# Surrogate-model predictions for known or invented materials

ML-r2SCAN+rVV10 predicts that BiSr₄Te₂Cl₅ (P2₁) has a m_e* (DOS) of 1.35 m0.